1. monoclinic YP$_2$ (space group C2/c): ML-r2SCAN meta-GGA effective mass of electrons 0.40 m0
2. orthorhombic Ti$_3$V$_2$Mn$_3$ (110) (space group Immm): ML-r2SCAN meta-GGA specific surface energy 2.14 J/m^2